intermetallic TaAg (No. 63)
functional: ML-DFT (r2SCAN)
C_abs/V of a small sphere in water (700–1350 nm): 4.33 μm²/μm³